Surrogate-model predictions for possibly hypothetical materials (not first-principles results).

Q: What does ML-r²SCAN+D3 give for a-As₀.₃Te₀.₆₁Se₀.₀₉ (remark: a learned potential made the glass)?
A: The form. energy is 0.11 eV per atom.

Q: What does ML-r2SCAN give for amorphous silicon aluminum lanthanum oxynitride (Al/(Si+Al+La) = 0.24, La/(Si+Al+La) = 0.04, N/(N+O) = 0.36) (remark: a learned potential made the glass)?
A: The form. energy is -2.24 eV per atom.

Q: What does ML-r2SCAN give for amorphous silicon scandium oxynitride (Sc/(Si+Sc) = 0.26, N/(N+O) = 0.35) (remark: a learned potential made the glass)?
A: The form. energy is -2.38 eV per atom.

Q: What does ML-r2SCAN give for a-Si₀.₅₈Al₀.₃₄Ta₀.₀₈O₁.₈₇ (remark: a learned potential made the glass)?
A: The form. energy is -2.96 eV per atom.

Task: estimate the ML-r2SCAN result for a-Si₀.₆₅La₀.₂₂Ti₀.₁₃O₁.₈₉ (remark: a learned potential made the glass).
Answer: form. energy -3.13 eV per atom

Task: estimate the ML-r2SCAN result for amorphous Ti75Sb25 oxynitride with 33% N (remark: a learned potential made the glass).
Answer: form. energy -1.87 eV per atom

Q: What does ML-r2SCAN give for amorphous silicon tantalum magnesium oxynitride (Ta/(Si+Ta+Mg) = 0.4, Mg/(Si+Ta+Mg) = 0.2, N/(N+O) = 0.23) (remark: a learned potential made the glass)?
A: The form. energy is -2.44 eV per atom.

Task: estimate the ML-r2SCAN result for amorphous Si48Sr31Al13Ti8 oxide (remark: a learned potential made the glass).
Answer: form. energy -3.13 eV per atom

Task: estimate the ML-r²SCAN+D3 result for a-Ge₀.₁₉Si₀.₁₂Se₀.₆₉ (remark: a learned potential made the glass).
Answer: form. energy -0.24 eV per atom

Task: estimate the ML-r2SCAN result for a-Si₀.₆₃La₀.₃₅Ta₀.₀₂O₁.₈₃₅ (remark: a learned potential made the glass).
Answer: form. energy -3.22 eV per atom

Task: estimate the ML-r2SCAN result for amorphous As80Ta20 oxide (remark: a learned potential made the glass).
Answer: form. energy -2.06 eV per atom

Q: What does ML-r²SCAN+D3 give for a-Ga₀.₁₂Ge₀.₃₈Sb₀.₀₅S₀.₄₅ (remark: a learned potential made the glass)?
A: The form. energy is -0.24 eV per atom.

Task: estimate the ML-r²SCAN+D3 result for a-Ge₀.₀₉As₀.₁₈Te₀.₅Se₀.₂₃ (remark: a learned potential made the glass).
Answer: form. energy 0.04 eV per atom

Q: What does ML-r2SCAN give for amorphous La49As45Ta6 oxynitride with 40% N (remark: a learned potential made the glass)?
A: The form. energy is -2.16 eV per atom.

Task: estimate the ML-r2SCAN result for amorphous Y53As47 oxide (remark: a learned potential made the glass).
Answer: form. energy -2.90 eV per atom

Q: What does ML-r²SCAN+D3 give for a-As₀.₂₅Sb₀.₁Te₀.₂₅Se₀.₄ (remark: a learned potential made the glass)?
A: The form. energy is 0.00 eV per atom.

Task: estimate the ML-r²SCAN+D3 result for a-Ga₀.₁₈As₀.₃₆Se₀.₁₃S₀.₃₃ (remark: a learned potential made the glass).
Answer: form. energy -0.26 eV per atom

Q: What does ML-r2SCAN give for amorphous Si76Sr20Mg4 oxide (remark: a learned potential made the glass)?
A: The form. energy is -3.01 eV per atom.

Task: estimate the ML-r2SCAN result for amorphous aluminum gallium tantalum oxynitride (Ga/(Al+Ga+Ta) = 0.37, Ta/(Al+Ga+Ta) = 0.11, N/(N+O) = 0.28) (remark: a learned potential made the glass).
Answer: form. energy -2.25 eV per atom

Q: What does ML-r²SCAN+D3 give for a-Ga₀.₁Ge₀.₀₈As₀.₁₆Te₀.₁Se₀.₅₆ (remark: a learned potential made the glass)?
A: The form. energy is -0.17 eV per atom.

Task: estimate the ML-r2SCAN result for amorphous Ge90Sr10 oxynitride with 38% N (remark: a learned potential made the glass).
Answer: form. energy -1.54 eV per atom

Q: What does ML-r2SCAN give for a-Al₀.₅₆Ga₀.₄₄O₁.₅ (remark: a learned potential made the glass)?
A: The form. energy is -2.73 eV per atom.

Q: What does ML-r2SCAN give for amorphous lanthanum silicon scandium oxynitride (Si/(La+Si+Sc) = 0.31, Sc/(La+Si+Sc) = 0.04, N/(N+O) = 0.4) (remark: a learned potential made the glass)?
A: The form. energy is -2.58 eV per atom.

Task: estimate the ML-r2SCAN result for a-Si₀.₉₇Sc₀.₀₃O₁.₉₉ (remark: a learned potential made the glass).
Answer: form. energy -2.93 eV per atom

Q: What does ML-r2SCAN give for a-Si₀.₅₂Sc₀.₃₆Zn₀.₁₂O₁.₇ (remark: a learned potential made the glass)?
A: The form. energy is -3.09 eV per atom.

Task: estimate the ML-r2SCAN result for amorphous Si76Mg24 oxynitride with 22% N (remark: a learned potential made the glass).
Answer: form. energy -2.44 eV per atom

Task: estimate the ML-r2SCAN result for amorphous Si69La22Al9 oxide (remark: a learned potential made the glass).
Answer: form. energy -3.12 eV per atom

Q: What does ML-r2SCAN give for amorphous silicon aluminum oxynitride (Al/(Si+Al) = 0.34, N/(N+O) = 0.17) (remark: a learned potential made the glass)?
A: The form. energy is -2.59 eV per atom.

Q: What does ML-r2SCAN give for amorphous Si67Al22Sr11 oxide (remark: a learned potential made the glass)?
A: The form. energy is -3.02 eV per atom.

Task: estimate the ML-r²SCAN+D3 result for a-As₀.₂₁Se₀.₆₉S₀.₁ (remark: a learned potential made the glass).
Answer: form. energy 0.03 eV per atom

Q: What does ML-r2SCAN give for a-Ga₀.₉₄Ta₀.₀₆O₁.₅₆ (remark: a learned potential made the glass)?
A: The form. energy is -2.30 eV per atom.

Task: estimate the ML-r2SCAN result for amorphous Se81Y19 oxide (remark: a learned potential made the glass).
Answer: form. energy -1.84 eV per atom